Estimates, from a fitted model

Columns: ML-estimated melting point T_m [K]; ML-estimated average atomic volume [Å³ per atom]; ML-estimated θ_D [K]; ML-estimated thermal conductivity κ [W/(m K)]; ML-estimated indentation hardness [GPa]
CuP is 976, 15.09, 346, 18.0, 4.18
Rb₃GaI₆ is 665, 44.8, 103, 0.410, 0.68
PrNb2 is 1562, 22.5, 172, 10.8, 2.37
MgSn4 is 587, 25.8, 193, 29.7, 1.02
boron monoselenide (BSe) is 1281, 16.40, 341, 80, 5.5
LiZn2 is 827, 14.98, 334, 76, 2.19
Ho26Ru8Ga9 is 1287, 23.6, 224, 1.05, 4.46
SrClI is 975, 32.1, 182, 0.84, 0.58
CsZn₂Br₄Cl is 625, 32.8, 134, 0.51, 0.64
MnBeGa₄O₈ is 1872, 10.47, 550, 4.74, 10.0
Cd4As2Cl3 (Pa-3) is 901, 25.5, 179, 1.02, 1.45
LuTlSb2 is 1135, 28.1, 166, 11.9, 1.74
BaAu3 is 1380, 24.3, 143, 17.9, 1.68
KLi₃Sc₃AlH₁₆ is 866, 9.63, 587, 3.33, 3.53
K₂Sn(AsSe₃)₂ is 750, 28.8, 167, 0.76, 0.68
Ba₄P₂O is 1491, 31.1, 206, 0.84, 2.40
ScCr is 1615, 17.70, 356, 22.2, 2.79
Cs3MoCl7 is 786, 32.2, 138, 0.72, 1.00
TiRe₂ is 2805, 15.40, 328, 20.8, 11.8
LaHCl₂ (P6₃/mmc) is 1066, 22.8, 239, 2.89, 1.58
NaMg₂Ti₄FeO₁₂ is 1658, 10.97, 612, 3.17, 8.4
Re₂Te₇ is 1208, 28.2, 154, 3.58, 1.91
K3Fe5O9 is 1493, 14.40, 396, 5.3, 4.05
Rb3P is 873, 40.6, 142, 0.76, 0.62
Sn₁.₀₃Se₀.₀₂Te₀.₉₈ is 1034, 31.6, 201, 2.93, 0.56
CeClSb is 1469, 27.3, 228, 3.04, 2.36
Pb2Pt3S2 is 1112, 20.5, 153, 2.21, 2.08
CsSm₃MnGa₅O₁₆ is 1632, 13.57, 400, 2.65, 8.0
Ge₇Ru₃ is 1490, 15.74, 384, 4.28, 6.6
K₂CdBr₄ is 762, 33.9, 143, 0.76, 0.291
NbGaPd is 1539, 15.78, 331, 11.9, 6.7
Ga₃Li is 594, 17.28, 310, 55, 2.85